Machine-learning estimates, not calculations

Compound  Space group  Case  Functional  Result
β-Ga2O3  -  magnesium–gallium complex (Mg_Ga–Ga_i)  ML-HSE06  E_bind for Mg_Ga⁻¹ + Ga_i⁺³ → (Mg_Ga-Ga_i)⁺² (positive = bound) 2 eV
4H-SiC  P63mc  As on Si's site next to Y on C's site  ML-predicted HSE06  E_bind for As_Si⁺¹ + Y_C⁺¹ → (As_Si-Y_C)⁺² (positive = bound) 0.45 eV
anatase (TiO2)  -  hafnium–magnesium complex (Hf_Ti–Mg_Ti)  ML-estimated HSE06  E_bind for Hf_Ti⁰ + Mg_Ti⁺¹ → (Hf_Ti-Mg_Ti)⁺¹ (positive = bound) 0.07 eV
c-Si  -  silver–phosphorus complex (Ag_Si–P_Si)  estimated HSE06  E_bind for Ag_Si⁻² + P_Si⁺¹ → (Ag_Si-P_Si)⁻¹ (positive = bound) 1.43 eV
ferroelectric orthorhombic HfO2  -  niobium–vacancy complex (Nb_Hf–V_O)  ML-predicted HSE06  E_bind for neutral pair from neutral constituents (positive = bound) 0.67 eV
InGaZnO4  P2/m  cadmium–tin complex (Cd_In–Sn_In), ordered alloy phase  surrogate HSE06  E_bind for Cd_In⁰ + Sn_In⁺¹ → (Cd_In-Sn_In)⁺¹ (positive = bound) 0.06 eV
wurtzite GaN  P63mc  Ti on Ga's site next to interstitial F  surrogate HSE06  E_bind for neutral pair from neutral constituents (positive = bound) 3.15 eV
monoclinic ZrO2  P21/c  carbon–oxygen complex (C_i–O_i)  ML-HSE06  E_bind for Fermi level at the conduction band minimum (positive = bound) -0.3 eV
wurtzite AlN  P63mc  bromine–niobium complex (Br_N–Nb_Al)  ML-predicted HSE06  E_bind for Br_N⁰ + Nb_Al⁰ → (Br_N-Nb_Al)⁰ (positive = bound) 1.45 eV
α-Al2O3  R-3c  C on O's site next to interstitial O  surrogate HSE06  E_bind for neutral pair from neutral constituents (positive = bound) 3.3 eV
rutile SnO2  -  aluminum–silicon complex (Al_Sn–Si_Sn)  ML-predicted HSE06  E_bind for Fermi level at the conduction band minimum (positive = bound) 0.07 eV
C  Fd-3m  Ge on C's site next to interstitial Ni  ML-predicted HSE06  E_bind for neutral pair from neutral constituents (positive = bound) 0.24 eV
zinc blende Si0.5Ge0.5  -  gallium–manganese complex (Ga_Si–Mn_i), ordered alloy phase  ML-predicted HSE06  E_bind for Ga_Si⁻¹ + Mn_i⁺² → (Ga_Si-Mn_i)⁺¹ (positive = bound) 0.83 eV
wurtzite ZnO  P63mc  As on O's site next to a vacancy of Zn  ML-estimated HSE06  E_bind for neutral pair from neutral constituents (positive = bound) 3.83 eV
CuAu-I ordered In0.5Ga0.5As  P-4m2  scandium–tellurium complex (Sc_Ga–Te_As), ordered alloy phase  ML-estimated HSE06  E_bind for neutral pair from neutral constituents (positive = bound) 0.07 eV
bixbyite In2O3  Ia-3  Hf on In's site next to interstitial K  ML-HSE06  E_bind for Fermi level in the middle of the gap (positive = bound) -0.29 eV
2H-WSe2  -  sodium–sulfur complex (Na_W–S_Se)  ML-predicted HSE06  E_bind for Na_W⁻² + S_Se⁰ → (Na_W-S_Se)⁻² (positive = bound) 0.48 eV
hafnon (HfSiO4)  -  boron–zinc complex (B_Hf–Zn_Si)  ML-HSE06  E_bind for B_Hf⁻¹ + Zn_Si⁰ → (B_Hf-Zn_Si)⁻¹ (positive = bound) 1.56 eV
GaSb-I  -  arsenic–hydrogen complex (As_Ga–H_i)  estimated HSE06  E_bind for As_Ga⁰ + H_i⁻¹ → (As_Ga-H_i)⁻¹ (positive = bound) 0.56 eV
MgO  Fm-3m  Be on Mg's site next to interstitial H  ML-predicted HSE06  E_bind for Fermi level at the conduction band minimum (positive = bound) 1.35 eV
zinc-blende GaP  F-43m  Mg on Ga's site next to interstitial C  ML-HSE06  E_bind for Fermi level at the conduction band minimum (positive = bound) -0.48 eV
BN  F-43m  Na on B's site next to interstitial N  ML-predicted HSE06  E_bind for neutral pair from neutral constituents (positive = bound) 3.54 eV
ordered Hf0.5Zr0.5O2  Pc  lithium–tungsten complex (Li_Hf–W_Hf), ordered alloy phase  estimated HSE06  E_bind for Li_Hf⁻³ + W_Hf⁰ → (Li_Hf-W_Hf)⁻³ (positive = bound) 0.13 eV